Machine-learning estimates for possibly hypothetical materials:

When the (101) facet of monoclinic NbAsO$_4$ (space group P2$_1$/c, no. 14) is calculated with ML-DFT (r2SCAN), the ionisation energy is 7.42 eV. We ran ML-DFT (r2SCAN) on the (11$\bar{2}$0) facet of rhombohedral Ba$_3$Li$_2$Be$_3$GeN$_6$ (space group R3m, no. 160) and found that its ionisation energy is 2.36 eV. When the (100) facet of cubic BaPb$_{26}$S$_{27}$ (space group Fm$\bar{3}$m, no. 225) is calculated with ML-DFT (r2SCAN), the ionisation energy is 4.56 eV. We ran ML-r2SCAN+rVV10 on the (010) surface of NaGaP2S6 (space group Fdd2) and found that its ionisation energy is 6.30 eV. We ran ML-r2SCAN+rVV10 on the (011) facet of triclinic Sr$_2$VO$_3$(PO$_4$) (space group P1, no. 1) and found that its ionisation energy is 6.26 eV. We ran ML-r2SCAN+rVV10 on the (0001) facet of rhombohedral ZrGeO$_3$ (space group R$\bar{3}$, no. 148) and found that its ionisation energy is 5.85 eV. When the (10$\bar{1}$2) facet of trigonal Na$_2$ThP$_2$ (space group P$\bar{3}$m1, no. 164) is calculated with ML-r2SCAN+rVV10, the ionisation energy is 3.74 eV. When the (001) facet of tetragonal HoAgTe$_2$ (space group P$\bar{4}$2$_1$m, no. 113) is calculated with ML-DFT (r2SCAN) (remark: 4f levels left out), the ionisation energy is 5.26 eV.